| formula | symmetry | theory | bulk modulus [GPa] |
|---|---|---|---|
| Zn4Cu18Si3PtSe6 | R-3m | ML-DFT-r2SCAN | 73 |
| ZrMnCu4 | P4/mmm | ML-DFT-r2SCAN | 131 |
| MoSn16Zr6CeO48 | C2/m | ML-DFT-r2SCAN | 205 |
| N9H7FO2Se | P-1 | ML-r2SCAN+rVV10 | 20.6 |
| Y3N2Cl2 | R-3m | ML-r2SCAN+D4 | 52 |
| Ni2CdZr2 | I4/mmm | ML-DFT-r2SCAN | 126 |
| Ga2Ru4FeV | P4/mmm | ML-DFT-r2SCAN | 246 |
| Ti10Si3B17 | Imma | ML-DFT-r2SCAN | 238 |
| Cd4AsPI2 | Pc | ML-r2SCAN+rVV10 | 33.2 |
| SbRbSe2 | R-3m | ML-r2SCAN+rVV10 | 38.9 |
| Al21Y8La8Ra3 | Cmcm | ML-DFT-r2SCAN | 51.5 |
| Al10CdO16 | P2_1/c | ML-DFT-r2SCAN | 202 |
| AgRe2Li3Br3Cl9 | C2/c | ML-r2SCAN+rVV10 | 21.0 |
| Sn9Fe3GeAs5 | P-1 | ML-DFT-r2SCAN | 59 |
| Sc2Zr6Mg3CeN3 | P4/mmm | ML-DFT-r2SCAN | 101 |
| InSc2S4 | C2/m | ML-DFT-r2SCAN | 52 |